formula; symmetry; case; functional; remark; result
Sb2TeS5; Cmcm; neutral S vacancy, S-rich; ML-r2SCAN+rVV10; -; defect formation enthalpy ΔH_f 0.3 eV
junction between Sr0.5Ba0.5TiO3 and BaGe0.25Hf0.75O3 on a (001) KTaO3 substrate; -; -; an ML model of a dielectric-dependent hybrid+SOC; this method failed a lab check; band offset VBM(Ba0.5Sr0.5TiO3) − VBM(BaHf0.75Ge0.25O3) 0.6 eV
LaCd(100)/InGaO3(11-20), lattice match 2; -; -; ML-r2SCAN+rVV10 with HSE06 band edges; this method failed a lab check; φ_Bn -0.3 eV
LiMn2O8P2; P21; -; ML-r2SCAN+U; -; m_h 7 m₀